Crystal, Symmetry, Method, Predicted E_gap [eV]
C14H16O3S, P-1, ML-hybrid DFT (HSE06), 4.30
CsNa3V2Cl10, "R-3, rhombohedral", ML-hybrid DFT (HSE06), 2.91
Li2In3GaAs2Te2Se2, "P-4m2, tetragonal", ML-hybrid DFT (HSE06), 1.31
Rb3HS, "Pm-3m, cubic", ML-hybrid DFT (HSE06), 3.62
Lu2MgBi6S4O9, "R-3, rhombohedral", ML-G0W0 with spin-orbit coupling, 2.14
In3Al2F9, "R-3c, rhombohedral", ML-hybrid DFT (HSE06), 4.51
Cs6Te8Pd3Pt, Pn-3m, ML-hybrid DFT (HSE06), 1.04
AgAuAl2Te4, I-42m, ML-hybrid DFT (HSE06), 1.18
Rb2LiVF6, "Fm-3m, cubic", ML-hybrid DFT (HSE06), 3.60
KCoF4, "I4/mcm, tetragonal", ML-hybrid DFT (HSE06), 4.24
CuZnPdF6, "P-31c, trigonal", ML-hybrid DFT (HSE06), 3.26
Hg2SnS4, "Cm, monoclinic", an ML model of an optimally tuned hybrid with spin-orbit coupling, 1.32